compound	space group	system	theory	average electron effective mass [m0]
La14Al7Cu7As4S39	Cmc21	-	ML-r2SCAN+rVV10	1.88
YAgKCl5	C2/c, monoclinic	-	ML-r2SCAN+rVV10	0.84
CaMoN3	C2/m	-	ML-r²SCAN	2.09
OsNa2F7	P-3, trigonal	-	ML-r²SCAN	31
SnHfO4	I41/a, tetragonal	-	ML-r²SCAN	0.41
Ti2(PO4)2(TeO4)	Cc	-	ML-r²SCAN	5.7
Cu2ScLaK4P4	P2/c, monoclinic	-	ML-r2SCAN+rVV10	1.15
KAg2BiO3	P21/c	-	ML-r2SCAN+rVV10	1.11
RaCdCoPd2F13	Cc	-	ML-r²SCAN	8.4
SrNd2Ga2O7	Cc	-	ML-r²SCAN	0.47
CaGaF5	C2/c	carriers: electrons	ML-HSE06 with spin-orbit coupling where it matters, over all directions	0.60
PbNiTe2O8	R-3, rhombohedral	-	ML-r2SCAN+U	0.46
cesium dichloroiodate	R-3m, rhombohedral	-	ML-r2SCAN+rVV10	1.12
Ca2LaVO6	Cmc21	-	ML-r2SCAN+U	10.0
AlYTe3	Cmc21, orthorhombic	-	ML-r2SCAN, without spin-orbit coupling, over all directions	0.56
BiPbF7	P21, monoclinic	-	ML-r²SCAN	0.92